Hf<sub>2</sub>Pd<sub>2</sub>Al in P4/mbm, tetragonal
functional: ML-r2SCAN
interband ε<sub>2</sub> at 3 eV: 14.6

Li<sub>3</sub>Ag<sub>4</sub> in I4/mmm, tetragonal
functional: ML-r2SCAN
total density of states (TDOS) at E<sub>F</sub>: 0.277 per eV per atom

KInS<sub>2</sub> in R-3m, rhombohedral
functional: ML-r2SCAN+rVV10
elastic tensor component C<sub>44</sub>: 23.8 GPa

Y<sub>3</sub>La<sub>2</sub>Ni<sub>7</sub> in R3m, rhombohedral
functional: ML-r2SCAN+rVV10
absolute DOS spin polarization at E<sub>F</sub>: 3.5 %

CsCl-type ErMg(111) on a trigonal SnS<sub>2</sub>(0001) substrate
functional: ML-r2SCAN+rVV10
shortest interatomic distance across the interface: 2.40 angstrom

Ba<sub>3</sub>ZrO<sub>6</sub> in P2<sub>1</sub>/c, monoclinic
functional: ML-r2SCAN
K: 91 GPa

K<sub>8</sub>Rb<sub>2</sub>MnAt<sub>12</sub> in Immm, orthorhombic
functional: ML-r2SCAN+rVV10
elastic modulus: 16.7 GPa

TiW<sub>3</sub>N<sub>4</sub> in Pm-3m, cubic
functional: ML-r2SCAN
density of states at the Fermi level with spin-orbit coupling: 0.543 per eV per atom